Approximate values: calculated results with some random noise added.

Applied to a-Ti0.50(Si,Ge)0.50/Si0.5Ge0.5 contact sample 3 with interstitial B in the film (site 3, neighbors: 3 Ti, 3 Ge, 1 Si), approximate r2SCAN (Ansatz, unrelaxed) gives the E_seg relative to the bulk as -1.6 eV.
The short answer is that the approximate r2SCAN (VASP, relaxed) E_seg relative to the bulk for Se_Ge at the a-Ti0.50Ge0.50/Ge contact (sample 1, plane 2, site 3, neighbours: 1 Ti, 4 Ge) is about -1.61 eV.
The value we adopt for the approximate r2SCAN (VASP, relaxed, force limit: 0.01) E_seg relative to the bulk of the sulfur dopant on germanium site 8 (surrounded by 9 Ti) in the film of an a-Ti0.62(Si,Ge)0.38-on-Si0.5Ge0.5 contact (sample 3) is about -3.0 eV.
Checked the approximate r2SCAN (VASP, unrelaxed, k points: 4, spin orbit: False) E_seg relative to the bulk for a-Pt0.50Si0.50/Si interface model 1 with Sb_Si in plane 1 (site 1, 4 Si in the first shell) and got -0.94 eV.
The predicted E_seg relative to the bulk for a-Ti0.50(Si,Ge)0.50/Si0.5Ge0.5 contact sample 14 with interstitial P in the film (site 1, neighbors: 1 Ti, 2 Ge, 4 Si), using approximate r2SCAN (Ansatz, on VASP's structure), is 0.80 eV.
For Al replacing Ge in layer 1 at an amorphous Ti0.50(Si,Ge)0.50 contact to Si0.5Ge0.5 (sample 9, site 4, nearest neighbours: 3 Ti, 2 Ge, 1 Si), the E_seg relative to the bulk expected from approximate HSE06 (VASP, unrelaxed, k points: 2) is -0.9 eV.
